Machine-learning estimates, not calculations

Within ML-r²SCAN+rVV10, an YRh2(111)/RbO(011) junction (remark: this method failed a lab check: work of separation) is found to have a work of separation of 1.09 J/m².
Within ML-r²SCAN+rVV10, a RuB2(100)/SrMg2N2(0001) junction (remark: this method failed a lab check: work of separation) is found to have a work of separation of 2.42 J/m².
a Pd(111)/Ni3Si(100) junction was studied in ML-r²SCAN+rVV10, where its work of separation equals 4.76 J/m².
a TaB2(0001)/NiSi(001) junction was studied in ML-r²SCAN+rVV10, where its work of separation equals 4.37 J/m².
Within ML-r²SCAN+rVV10, a NiSi2(110)/VIr3(111) junction is found to have a work of separation of 4.19 J/m².
Within ML-r²SCAN+rVV10, the Au(001)–K2NiF4-type Sr2TiO4(001) interface (remark: this method failed a lab check: a work of adhesion's change between two substrates) is found to have a work of separation of 0.87 J/m².
Within ML-r²SCAN+rVV10, P63/mmc Sm(0001) on Fm-3m ZrN(100) is found to have a work of separation of 2.26 J/m².
Within ML-r²SCAN+rVV10, a NiSi(111)/CaAg(001) junction is found to have a work of separation of 2.34 J/m².
a La2BiO2(103)/MnIr(101) junction was studied in ML-r²SCAN+rVV10, where its work of separation equals 1.82 J/m².
the Ca(111)–ilmenite-type MgTiO3(10−14) interface was studied in ML-r²SCAN+rVV10 (remark: this method failed a lab check: a work of adhesion's change between two substrates), where its work of separation equals 1.32 J/m².
a cubic C(111)/Mg3Sb2(10-11) junction was studied in ML-r²SCAN+rVV10, where its work of separation equals 1.82 J/m².
a HfTe3(001)/NdSe(100) junction was studied in ML-r²SCAN+rVV10, where its work of separation equals 1.1 J/m².
Within ML-r²SCAN+rVV10, a Nb(110)/Li3NbO4(100) junction (remark: this method failed a lab check: work of separation) is found to have a work of separation of 1.28 J/m².
Pm-3m ScPt(110) on Pm-3m Cu3Au(111) was studied in ML-r²SCAN+rVV10, where its work of separation equals 2.86 J/m².
Within ML-r²SCAN+rVV10, a TbZn(100)/CuAl2(110) junction is found to have a work of separation of 2.78 J/m².
P63/mmc Tm(0001) on Fm-3m ThGe(100) was studied in ML-r²SCAN+rVV10, where its work of separation equals 2.39 J/m².
Within ML-r²SCAN+rVV10, Pm-3m LaPd3(100) on P-6m2 WC(10-10) is found to have a work of separation of 3.82 J/m².
Within ML-r²SCAN+rVV10, an YH2(111)/ZnF2(101) junction (remark: this method failed a lab check: work of separation) is found to have a work of separation of 1.37 J/m².
a MgWO4(110)/BaSnO3(110) junction was studied in ML-r²SCAN+rVV10, where its work of separation equals 1.51 J/m².
a Na(111)/PtIn2(111) junction was studied in ML-r²SCAN+rVV10, where its work of separation equals 1.17 J/m².
a Ti5Al2C3(0001)/LaRh2(100) junction was studied in ML-r²SCAN+rVV10, where its work of separation equals 3.98 J/m².
a LaZn(110)/RbHoSe2(0001) junction was studied in ML-r²SCAN+rVV10 (remark: this method failed a lab check: work of separation), where its work of separation equals 0.22 J/m².
P63/mmc Zr2InN(0001) on Pm-3m HfIr3(111) was studied in ML-r²SCAN+rVV10, where its work of separation equals 5.35 J/m².
Within ML-r²SCAN+rVV10, a RuIn3(001)/IrAs3(110) junction is found to have a work of separation of 2.04 J/m².
Within ML-r²SCAN+rVV10, a VRh3(110)/PrPt2(111) junction is found to have a work of separation of 4.13 J/m².
Fm-3m TaN(100) on P4132 Mo3Al2C(100) was studied in ML-r²SCAN+rVV10, where its work of separation equals 3.97 J/m².
Within ML-r²SCAN+rVV10, a Ti2N(110)/V2AlC(0001) junction is found to have a work of separation of 3.91 J/m².
an In(110)/RbErO2(10-14) junction was studied in ML-r²SCAN+rVV10 (remark: this method failed a lab check: work of separation), where its work of separation equals 0.65 J/m².
Within ML-r²SCAN+rVV10, a Li(110)/BaMoO3(100) junction is found to have a work of separation of 1.9 J/m².
Within ML-r²SCAN+rVV10, Pm-3m TiRe(111) on Pm-3m FeNi3(111) is found to have a work of separation of 4.7 J/m².
Fd-3m C(110) on R-3 ZnSnF6(01-12) was studied in ML-r²SCAN+rVV10, where its work of separation equals 0.49 J/m².
a PtCoO2(11-20)/Mo2GaC(10-12) junction was studied in ML-r²SCAN+rVV10, where its work of separation equals 2.82 J/m².